Surrogate-model predictions for real and hypothetical materials (not first-principles results)

compound  method  remark  Young's modulus [GPa]
non-crystalline boron-nitrogen (45 at.% B and 55 at.% N, density 2.167 g/cm³)  ML-r2SCAN+rVV10  a learned potential made the glass  174